Ca9Nb2O(CN2)N8 [P-1] by ML-r²SCAN => longitudinal sound speed 6.89 km/s